Surrogate-model predictions:

Calculations on melt-quenched amorphous Te-Al-La-O (cation ratio Te:Al:La = 48:27:25) with ML-r²SCAN (remark: a learned potential made the glass) yield an ε(0) of 15.9.
With ML-r²SCAN, we obtain for amorphous Sr78Se22 oxide (remark: a learned potential made the glass) an ε(0) of 12.3.
Calculations on melt-quenched amorphous Zr-Ge-Ca-O (cation ratio Zr:Ge:Ca = 48:36:16) with ML-r²SCAN (remark: a learned potential made the glass) yield an ε(0) of 15.0.
With ML-r²SCAN, we obtain for amorphous S52K18In19Al11 oxide (remark: a learned potential made the glass) an ε(0) of 6.83.
Calculations on melt-quenched amorphous IGZO (Zn:Ga:In = 53:38:9) with ML-r²SCAN (remark: a learned potential made the glass) yield an ε(0) of 12.5.
With ML-r²SCAN, we obtain for melt-quenched amorphous Hf22.2Nb13O40.1N24.6 (remark: a learned potential made the glass) an ε(0) of 26.1.
Calculations on melt-quenched amorphous Si-P-Al-O (cation ratio Si:P:Al = 73:22:5) with ML-r²SCAN (remark: a learned potential made the glass) yield an ε(0) of 4.04.
With ML-r²SCAN, we obtain for melt-quenched amorphous Ta-Bi-La-O (cation ratio Ta:Bi:La = 57:31:12) (remark: a learned potential made the glass) an ε(0) of 23.3.
With ML-r²SCAN, we obtain for melt-quenched amorphous germanium-phosphorus-tellurium (6 at.% Ge, 38 at.% P and 56 at.% Te) (remark: a learned potential made the glass) an ε(0) of 26.1.
With ML-r²SCAN, we obtain for melt-quenched amorphous germanium-antimony-tellurium-selenium (50 at.% Ge, 21 at.% Sb, 12 at.% Te and 17 at.% Se) (remark: a learned potential made the glass) an ε(0) of 28.5.
Calculations on melt-quenched amorphous Ta-Bi-Si-O (cation ratio Ta:Bi:Si = 43:35:22) with ML-r²SCAN (remark: a learned potential made the glass) yield an ε(0) of 17.7.
With ML-r²SCAN, we obtain for melt-quenched amorphous Zr-Ti-Nb-O (cation ratio Zr:Ti:Nb = 56:33:11) (remark: a learned potential made the glass) an ε(0) of 25.5.